Estimated by a model fitted to DFT

monoclinic HfO2 [P21/c], interstitial Be next to interstitial N by ML-HSE (remark: shallow levels aren't counted) => (+5/+4) charge transition level above the VBM 0.73 eV
rock-salt magnesium oxide, diffusion of interstitial Ge, net charge +4 by ML-predicted r²SCAN => migration barrier 2.38 eV
zinc-blende ZnSe, Al dopant on a Zn site adjacent to a Mg dopant on a Zn site by estimated HSE => pairing energy (Al$_{Zn}$[+1] + Mg$_{Zn}$[0] -> (Al$_{Zn}$–Mg$_{Zn}$)[+1], > 0 is attractive) 0.07 eV
2H-aluminum nitride, Na dopant on an Al site adjacent to a Nb dopant on an Al site by ML-predicted HSE (remark: shallow levels aren't counted) => (0/-1) charge transition level above the VBM 4 eV
4H-silicon carbide [No. 186], Al dopant on a C site adjacent to a Ti dopant on a C site by ML-predicted HSE => pairing energy (Al$_{C}$[0] + Ti$_{C}$[0] -> (Al$_{C}$–Ti$_{C}$)[0], > 0 is attractive) 0.59 eV
β-Ga2O3 [C2/m], interstitial Ni next to interstitial Ni by ML-predicted HSE => pairing energy (Fermi level at the host's own trapped hole's level, > 0 is attractive) -3.03 eV
diamond-cubic germanium, F substitutional adjacent to an interstitial Li atom by ML-estimated HSE => pairing energy (F$_{Ge}$[-1] + Li$_{i}$[+1] -> (F$_{Ge}$–Li$_{i}$)[0], > 0 is attractive) 1.13 eV
theta-alumina, Si dopant on an O site adjacent to an interstitial Ni atom by ML-estimated HSE => pairing energy (Si$_{O}$[+2] + Ni$_{i}$[+2] -> (Si$_{O}$–Ni$_{i}$)[+4], > 0 is attractive) -0.48 eV
hexagonal La2O3 [P-3m1], Zn on La's site next to interstitial Li by estimated HSE (remark: shallow levels aren't counted) => (+2/+1) charge transition level above the VBM 0.6 eV
zinc-blende gallium arsenide [No. 216], Ge dopant on a Ga site adjacent to the Ga self-interstitial by surrogate HSE => pairing energy (neutral defects, > 0 is attractive) 0.21 eV
Au [Fm-3m], Zr migration by the vacancy mechanism, fcc, on Au's site, paired with a vacancy of Au by ML-r²SCAN => migration barrier 1.03 eV
C [Fd-3m], Si migration by the interstitial mechanism, diamond-cubic, charge -1 by estimated r²SCAN => migration barrier 3.63 eV
alpha-quartz SiO2 [P3221], Sb on Si's site next to interstitial O by estimated HSE => pairing energy (Sb$_{Si}$[+1] + O$_{i}$[0] -> (Sb$_{Si}$–O$_{i}$)[+1], > 0 is attractive) 0.12 eV
rhombohedral lanthanum aluminate [No. 167], Ca dopant on an Al site adjacent to a Sn dopant on an Al site by estimated HSE (remark: shallow levels aren't counted) => (+2/+1) charge transition level above the VBM 0.37 eV
wurtzite ZnO [P63mc], F on O's site next to Zr on Zn's site by ML-HSE => pairing energy (F$_{O}$[+1] + Zr$_{Zn}$[+2] -> (F$_{O}$–Zr$_{Zn}$)[+3], > 0 is attractive) -1.17 eV
garnet YAG, diffusion of interstitial Cr, doubly positive by ML-r²SCAN => migration barrier 0.88 eV
h-boron nitride [No. 194], Al dopant on a B site adjacent to an interstitial vanadium atom by ML-HSE => pairing energy (E$_F$ = E$_v$ + E$_g$/2, > 0 is attractive) 1.11 eV
ceria (CeO$_2$), Ga dopant on a Ce site adjacent to an O vacancy by ML-HSE => pairing energy (Ga$_{Ce}$[-1] + V$_{O}$[0] -> (Ga$_{Ce}$–V$_{O}$)[-1], > 0 is attractive) 0.97 eV
zinc-blende indium phosphide, diffusion of interstitial vanadium, net charge 0 by ML-predicted HSE => migration barrier 1.04 eV
anatase TiO2 [I41/amd], C on O's site next to Ge on Ti's site by surrogate HSE (remark: shallow levels aren't counted) => (+4/+2) charge transition level above the VBM 3.11 eV
IGZO [No. 10], Hf dopant on an In site adjacent to a Si dopant on a Ga site, modeled as an ordered alloy by ML-predicted HSE => pairing energy (neutral defects, > 0 is attractive) -0.13 eV
Si2N2O [Cmc21], interstitial K next to interstitial Mn by surrogate HSE (remark: shallow levels aren't counted) => (0/-1) charge transition level above the VBM 5.84 eV
diamond cubic Si [Fd-3m], Mg on Si's site next to Mn on Si's site by ML-HSE => pairing energy (n-type limit, E$_F$ = E$_c$, > 0 is attractive) 0.89 eV
ZrO2 [P21/c], As migration by the interstitial mechanism, monoclinic, charge +3 by estimated r²SCAN => migration barrier 3.04 eV
rhombohedral lithium tantalate, diffusion of interstitial S, doubly negative by ML-HSE => migration barrier 1.21 eV
wurtzite beryllium oxide, diffusion of interstitial Ru, doubly positive by ML-estimated r²SCAN => migration barrier 2.34 eV
bixbyite indium oxide, Ge dopant on an In site adjacent to an interstitial Li atom by ML-HSE => pairing energy (Ge$_{In}$[+1] + Li$_{i}$[+1] -> (Ge$_{In}$–Li$_{i}$)[+2], > 0 is attractive) -0.17 eV
cassiterite (tin dioxide), C dopant on an O site adjacent to an interstitial H atom by ML-predicted HSE => pairing energy (C$_{O}$[-1] + H$_{i}$[+1] -> (C$_{O}$–H$_{i}$)[0], > 0 is attractive) 1.15 eV
hafnon (hafnium silicate), Hf vacancy adjacent to a Si vacancy by ML-HSE => pairing energy (E$_F$ = E$_v$ + E$_g$/2, > 0 is attractive) -1.94 eV
zinc-blende GeSi [No. 216], N dopant on a Si site adjacent to a S dopant on a Si site, modeled as an ordered alloy by surrogate HSE => pairing energy (N$_{Si}$[-1] + S$_{Si}$[+1] -> (N$_{Si}$–S$_{Si}$)[0], > 0 is attractive) 0.89 eV
β-silicon nitride [No. 176], Al dopant on a Si site adjacent to an Al dopant on a Si site by ML-HSE => pairing energy (Al$_{Si}$[0] + Al$_{Si}$[0] + h⁺ -> (Al$_{Si}$–Al$_{Si}$)[+1], > 0 is attractive) 0.33 eV
CaF2 [Fm-3m], Te migration by the vacancy mechanism, fluorite-type, on F's site, paired with a vacancy of F, charge -2 by surrogate r²SCAN => migration barrier 3.15 eV